compound, space group, case, theory, remark, result
IrGa/6H-SiC (0001̄) interface, -, -, ML-r2SCAN with HSE06 band edges, this method failed a lab check, n-type barrier height 1.11 eV
Sr₃Ca₂CdBe₃Sb₆, "P2/m, monoclinic", (102)-oriented surface, ML-r2SCAN, -, ionization potential 3.75 eV
SrAcGaTiTe₆, "P4₂/mmc, tetragonal", -, ML-PBE0, -, predicted electronic band gap 0.66 eV
Si₅₂Se₃₆Te₁₂ glass, -, -, ML-r2SCAN, a learned potential made the glass, low-frequency dielectric constant 9.0